Surrogate-model predictions

{"formula": "B1 MgO", "case": "pair made of an Al atom occupying a Mg lattice site and a C atom occupying an O lattice site", "xc": "ML-predicted HSE", "binding energy (positive if they attract) (Fermi level at the conduction band's bottom) [eV]": 1.7}
{"formula": "C", "sg": "Fd-3m", "case": "pair made of a substitutional Be atom and a substitutional Be atom", "xc": "estimated HSE", "binding energy (positive if they attract) (Fermi level at the conduction band's bottom) [eV]": -4.55}
{"formula": "β-Si3N4", "case": "pair made of a Ga atom occupying a Si lattice site and a Fe interstitial", "xc": "estimated HSE", "binding energy (positive if they attract) (Ga_Si(0) + Fe_i(+2) → Ga_Si–Fe_i(+2)) [eV]": 1.59}
{"formula": "2H-MoS2", "case": "pair made of a C atom occupying a S lattice site and a Cl interstitial", "xc": "surrogate HSE", "binding energy (positive if they attract) (between neutral defects) [eV]": 1.96}
{"formula": "bixbyite In2O3", "sg": "Ia-3", "case": "interstitial Cu next to interstitial vanadium (V, which isn't a vacancy)", "xc": "surrogate HSE", "binding energy (positive if they attract) (Cu_i(+1) + vanadium_i(+1) → Cu_i–vanadium_i(+2)) [eV]": 0.13}
{"formula": "zinc-blende GaSb", "sg": "F-43m", "case": "B on Ga's site next to a vacancy of Sb", "xc": "surrogate HSE", "binding energy (positive if they attract) (Fermi level at the valence band's top) [eV]": 0.02}
{"formula": "h-BN", "sg": "P63/mmc", "case": "pair made of a C atom occupying a N lattice site and a Na atom occupying a B lattice site", "xc": "ML-estimated HSE", "binding energy (positive if they attract) (between neutral defects) [eV]": 1.48}
{"formula": "wurtzite AlN", "sg": "P63mc", "case": "N on Al's site next to Se on N's site", "xc": "surrogate HSE", "binding energy (positive if they attract) (N_Al(-3) + Se_N(0) → N_Al–Se_N(-3)) [eV]": 4.26}
{"formula": "2H-WS2", "sg": "P63/mmc", "case": "pair made of a Sr atom occupying a W lattice site and a vacant W site", "xc": "ML-estimated HSE", "remark": "shallow levels aren't counted", "transition level above valence band (0/-1) [eV]": 0.5}
{"formula": "α-Al2O3", "case": "pair made of a La atom occupying an Al lattice site and a Li atom occupying an Al lattice site", "xc": "ML-predicted HSE", "binding energy (positive if they attract) (between neutral defects) [eV]": 1.46}
{"formula": "hexagonal La2O3", "case": "pair made of a Sr atom occupying a La lattice site and a vanadium interstitial", "xc": "ML-predicted HSE", "binding energy (positive if they attract) (between neutral defects) [eV]": 3.97}
{"formula": "monoclinic HfO2", "sg": "P21/c", "case": "pair made of a Be atom occupying a Hf lattice site and a N interstitial", "xc": "ML-HSE", "remark": "shallow levels aren't counted", "transition level above valence band (-3/-5) [eV]": 4.28}
{"formula": "zincite (ZnO)", "case": "pair made of a Fe atom occupying a Zn lattice site and an In atom occupying a Zn lattice site", "xc": "ML-predicted HSE", "remark": "shallow levels aren't counted", "transition level below conduction band (+2/+1) [eV]": 1.22}
{"formula": "2H-WSe2", "case": "pair made of an Al atom occupying a W lattice site and an O atom occupying a Se lattice site", "xc": "ML-predicted HSE", "binding energy (positive if they attract) (Al_W(-2) + O_Se(0) → Al_W–O_Se(-2)) [eV]": 0.4}
{"formula": "α-quartz SiO2", "sg": "P3221", "case": "pair made of a vacant O site and a F interstitial", "xc": "ML-predicted HSE", "binding energy (positive if they attract) (v_O(0) + F_i(-1) → v_O–F_i(-1)) [eV]": 0.49}
{"formula": "sinoite (Si2N2O)", "case": "pair made of a Hf atom occupying a Si lattice site and a Ti atom occupying a Si lattice site", "xc": "surrogate HSE", "binding energy (positive if they attract) (Hf_Si(0) + Ti_Si(-1) → Hf_Si–Ti_Si(-1)) [eV]": 0.32}
{"formula": "fluorite-type CaF2", "case": "diffusion of the N_{F}-Va_{F} complex, singly positive", "xc": "estimated r²SCAN", "migration barrier [eV]": 1.34}
{"formula": "diamond-cubic Ge", "sg": "Fd-3m", "case": "F on Ge's site next to Ga on Ge's site", "xc": "ML-predicted HSE", "remark": "shallow levels aren't counted", "transition level above valence band (+1/0) [eV]": 0.39}
{"formula": "wurtzite BeO", "case": "Ti hopping between interstitial positions, triply positive", "xc": "ML-r²SCAN", "migration barrier [eV]": 2}
{"formula": "rhombohedral LaAlO3", "case": "pair made of a Ca atom occupying an Al lattice site and a S atom occupying an O lattice site", "xc": "ML-predicted HSE", "binding energy (positive if they attract) (Ca_Al(-1) + S_O(0) → Ca_Al–S_O(-1)) [eV]": 0.17}
{"formula": "3C-SiC", "sg": "F-43m", "case": "Be on Si's site next to Sb on C's site", "xc": "ML-estimated HSE", "binding energy (positive if they attract) (Be_Si(0) + Sb_C(+1) + h⁺ → Be_Si–Sb_C(+2)) [eV]": 2.07}
{"formula": "zircon-type ZrSiO4", "case": "pair made of a Sc atom occupying a Si lattice site and a N interstitial", "xc": "surrogate HSE", "remark": "shallow levels aren't counted", "transition level below conduction band (+2/+1) [eV]": 5.17}
{"formula": "bixbyite Sc2O3", "case": "Pd hopping between interstitial positions, net charge +4", "xc": "surrogate HSE", "migration barrier [eV]": 2.05}
{"formula": "beta-Ga2O3", "sg": "C2/m", "case": "Li on Ga's site next to interstitial Na", "xc": "ML-predicted HSE", "binding energy (positive if they attract) (Li_Ga(-2) + Na_i(+1) → Li_Ga–Na_i(-1)) [eV]": 1.63}